Predictions of a model fitted to DFT for known or invented materials (not simulated directly):

Formula  Space group  Method  Shear sound velocity [km s⁻¹]
BaSmAgSe3  Cmcm  ML-r²SCAN+rVV10  1.96
SrCaNi2Si2  P-3m1  ML-r²SCAN  2.79